ML estimates for materials that may not exist (not first-principles results).

SrRb₂GeSe₄ (space group I222, orthorhombic) by ML-r²SCAN+rVV10 → effective mass of electrons along the crystallographic c axis 0.65 mₑ
PdAsS (space group Pbca) by ML-r2SCAN → effective mass of electrons along the crystallographic c axis 0.53 mₑ
La₂MgS₄ (space group Pnma, orthorhombic) by ML-r²SCAN+rVV10 → effective mass of electrons along the crystallographic c axis 1.66 mₑ
Li₂SO₄ (lithium sulphate) (space group Pnma, orthorhombic) by ML-r2SCAN → effective mass of electrons along the crystallographic c axis 0.62 mₑ
TiMn₂Se₂SO₉ (space group Pnma, orthorhombic) by ML-r²SCAN+U → effective mass of electrons along the crystallographic c axis 10.4 mₑ
Sr₃SiN₃H (space group Cmce, orthorhombic) by ML-r2SCAN → effective mass of electrons along the crystallographic c axis 1.18 mₑ
YMnInSe₃ (space group P2₁/c, monoclinic) by ML-r²SCAN+rVV10 → effective mass of electrons along the crystallographic c axis 1.64 mₑ
Li3B4O6N (space group Cc) by ML-r2SCAN → effective mass of electrons along the crystallographic c axis 0.66 mₑ
LiCoO3 (space group Pmma) by ML-r²SCAN+rVV10 → effective mass of electrons along the crystallographic c axis 3.8 mₑ
Tl2Ag2TiTe4 (space group C222) by ML-r²SCAN+rVV10 → effective mass of electrons along the crystallographic c axis 0.95 mₑ
Ta₃SeCl₃Br₄ (space group P3m1, trigonal) by ML-r²SCAN+rVV10 → effective mass of electrons along the crystallographic c axis 1.65 mₑ
YV₃Mo₂O₁₅ (space group Ibam, orthorhombic) by ML-r2SCAN → effective mass of electrons along the crystallographic c axis 3.0 mₑ
Tl₃HgMn₂Cl₉ (space group P3̄m1, trigonal) by ML-r²SCAN+U+rVV10 → effective mass of electrons along the crystallographic c axis 0.61 mₑ
Bi₂Ca₃S₆ (space group R3̄m, rhombohedral) by ML-r²SCAN+rVV10 → effective mass of electrons along the crystallographic c axis 2.54 mₑ
Zr2Tl3InI9Cl3 (space group P2) by ML-r2SCAN → effective mass of electrons along the crystallographic c axis 1.92 mₑ
RbH₃As₄O₁₂ (space group P1, triclinic) by ML-r2SCAN → effective mass of electrons along the crystallographic c axis 0.58 mₑ
Be2TeSe (space group Cmmm) by ML-r²SCAN+rVV10 → effective mass of electrons along the crystallographic c axis 0.45 mₑ
RbLiPu2S4 (space group Cmcm) by ML-r2SCAN → effective mass of electrons along the crystallographic c axis 7.8 mₑ
Sn₂CO₆ (space group P4₂/mnm, tetragonal) by ML-r2SCAN → effective mass of electrons along the crystallographic c axis 0.36 mₑ
Tb₂CuSbSe₄S₂ (space group P2₁, monoclinic) by ML-r²SCAN+rVV10 → effective mass of electrons along the crystallographic c axis 0.66 mₑ
ordered Sr₀.₅Ca₀.₅Mn₂I₆ (space group P3̄1m, trigonal) by ML-r²SCAN+U+rVV10 → effective mass of electrons along the crystallographic c axis 6.3 mₑ
Sr₃LaScN₄ (space group Cm, monoclinic) by ML-r2SCAN → effective mass of electrons along the crystallographic c axis 0.55 mₑ
SrHg₄F₁₀ (space group R3̄c, rhombohedral) by ML-r2SCAN → effective mass of electrons along the crystallographic c axis 0.44 mₑ
PbNi2V2O8 (space group R-3) by ML-r²SCAN+U → effective mass of electrons along the crystallographic c axis 11.7 mₑ